Estimates, from a fitted model

Columns: ML-estimated energy of formation [eV per atom]; ML-estimated atomic volume [Å³]; ML-estimated linear thermal expansion coefficient [10⁻⁶/K]
Ag2FeGeO4: -1.19 13.6 6.7
F6IrNd2O2: -3.19 13.5 11.6
BaSr0.97Pb0.03F4: -4.16 17.9 20.4
YbRh0.1Co1.8O4: -2.18 10.8 7.6
Rh16S7: -0.29 14.4 10.3
K4Cu5Co: 0.16 28 31.4
La3O4: -3.71 16.9 14.1
BrGa3O7: -1.38 13.3 18.5
LuBi2RhSe3S3: -0.80 24 11.9
AgCs2Te2: -0.88 42 30.2
CaH4N2: -0.58 10.4 16.2
Cs5Al3F14: -3.58 18.8 28.2
BaAgI3: -1.40 38 28.3
Sc5Mn24: -0.16 14.1 17.4
LiLu3 [Imm2]: -0.05 27 15.1
Cl3Dy3Na4O5: -2.93 17.1 19.4
rhombohedral KScSe2 [#166]: -1.84 26 17.2
ClF4NO4: -0.48 13.5 38.2
monoclinic O6Zn2 [#14]: -0.67 11.5 15.4
K3O4P: -2.52 16.4 27.1
Cl2Ge: -0.91 26 28.2
ClF2O2Rb: -1.09 18.2 51.8
Co2Sb: -0.06 14.2 13.7
CaO3Re: -2.39 11.6 9.5